A fitted model's guesses.

With ML-r²SCAN, we obtain for In2O3-Ga2O3-SiO2-ZnO glass (34.8 mol% Ga2O3, 13.9 mol% ZnO and 12.2 mol% SiO2, balance In2O3) (remark: a learned potential made the glass) a static dielectric constant of 13.
Calculations on the CuAlP2As6 bilayer with ML-r2SCAN+rVV10 (remark: this method failed a lab check) yield a work of separation of 0.32 J/m².
Calculations on ZnSe(100) grown on PbS(100) with ML-r2SCAN+rVV10 (remark: this method failed a lab check) yield a work of separation of 0.7 J/m².
Calculations on TaPtCa2O6 (P-1, no. 2) with ML-r2SCAN+U yield a shear modulus of 63 GPa.
Calculations on Ga2NbAu2 (C2/m) with ML-r²SCAN yield a shear modulus of 41 GPa.
With an ML model of a dielectric-dependent hybrid + spin-orbit coupling, we obtain for a SrGeO3/Ba0.5Pb0.5Hf0.75Sn0.25O3 heterostructure (substrate: SrTiO3(001)) (remark: this method failed a lab check) an electron barrier from the first layer into the second of 2.3 eV.
With ML-r²SCAN, we obtain for MoNi on amorphous ZrO2 with 4.5 O/nm² between them (remark: a learned potential made the glass) a unrelaxed work of separation of 3.0 J/m².
With ML-r2SCAN+rVV10, we obtain for Al2O3-HfO2-ZrO2 glass (34.2 mol% Al2O3 and 29.5 mol% ZrO2, balance HfO2) (remark: a learned potential made the glass) a Young's modulus of 150 GPa.
Calculations on Si0.58Al0.42O0.8N0.66 glass with ML-r2SCAN with HSE06's shift (remark: a learned potential made the glass; this method failed a lab check) yield a predicted Tauc gap of 5.2 eV.
With ML-r2SCAN on a learned potential's paths, we obtain for Sr diffusion via vacancies in PbTi3ZrSr5O15 (I4mm, no. 107) (ion charge: 2, path: the easiest) a migration barrier of 3.0 eV.
With ML-r²SCAN, we obtain for HgZnS2 (R3m) an electron effective mass of 0.11 electron masses.
With ML-r2SCAN with HSE06 band edges, we obtain for Ge on In's site in MgZrIrIn (F-43m) (remark: further charges may be stable) a transition level above valence band (+1/0) of 1.1 eV.
With ML-HSE, we obtain for the (10-1) surface of Al6InSiAgSe9 (P-1) (from the bulk band edges) an ionization energy of 5.9 eV.
Calculations on Li(Mg) in Bi4Mg5Ba (P-3m1, no. 164) with ML-r2SCAN+rVV10 with HSE06 band edges (remark: further charges may be stable) yield a transition level above valence band (0/-1) of 0.0 eV.
Calculations on a film of NaBr(100) on Sb2TeSe2(0001) with ML-r2SCAN+rVV10 with HSE06 band edges yield a valence offset (film less substrate) of -1.9 eV.
With ML-r²SCAN, we obtain for Ti5Ga3Fe3Si4Ru (Cmc21, no. 36) a bulk modulus of 157 GPa.
Calculations on amorphous Ge23Si9As61Se7 with ML-HSE (remark: a learned potential made the glass) yield a predicted gap without tail states of 1.7 eV.
With ML-r²SCAN, we obtain for Pd3La3Se4 (I-43d, no. 220) a shear modulus of 23 GPa.
Calculations on a (001)-oriented surface of InPt6Sc12 (Pmma, no. 51) with ML-RPBE yield an adsorption energy of C by RPBE of 1.4 eV.
With ML-r2SCAN+rVV10, we obtain for ML WSSe (S side down) in contact with Al(111) a unrelaxed work of separation of 0.4 J/m².
With ML-r2SCAN+rVV10, we obtain for ML PtTe2 in contact with Sb(01-12) a unrelaxed work of separation of 0.4 J/m².
Calculations on Y4Ag3Ga2 (C2/m) with ML-r²SCAN yield a plasma frequency of 2.6 eV.
With ML-r²SCAN, we obtain for Al2O3/La2O3-doped SnO2 glass (4.8 mol% Al2O3 and 2.7 mol% La2O3) (remark: a learned potential made the glass) a static dielectric constant of 15.
With ML-r²SCAN, we obtain for Li2Cr2O7 (C2/c) a static dielectric constant of 6.5.
With ML-r²SCAN, we obtain for ZrO2 with a ReZr overlayer, with 4.5 O/nm² at the interface (remark: a learned potential made the glass) a unrelaxed work of separation of 4.0 J/m².
With ML-r2SCAN+rVV10 with HSE06 band edges, we obtain for a film of Nb(110) on γ-LiAlO2-type LiAlO2(100) an electron barrier of 1.9 eV.
Calculations on HfO2-ZrO2-Y2O3 glass (23 mol% ZrO2 and 4.7 mol% Y2O3, balance HfO2) with ML-r2SCAN+rVV10 (remark: a learned potential made the glass) yield a density of 8.3 g/cm³.
Calculations on Bi4La4H9SNO5 (P-1, no. 2) with ML-r2SCAN+rVV10 yield an electron effective mass of 0.6 electron masses.
With ML-r²SCAN, we obtain for crystalline BeVC2 on amorphous Al2O3 (remark: a learned potential made the glass; this method failed a lab check) an effective work function of 3.9 eV.
Calculations on a film of Al3Sc(111) on ζ-Fe2N-type W2C(111) with ML-r2SCAN+rVV10 (remark: this method failed a lab check) yield a work of separation of 3.1 J/m².
With ML-r2SCAN+rVV10, we obtain for H58C24As14O4 glass (density 1.895 g/cm³) (remark: a learned potential made the glass) a formation energy of -0.1 eV/atom.
With ML-HSE06 + spin-orbit coupling, we obtain for a ZnTe0.8125S0.1875/GaSb heterostructure (substrate: In0.875Al0.125As(001)) (remark: this method failed a lab check) a hole barrier from the first layer into the second of -0.9 eV.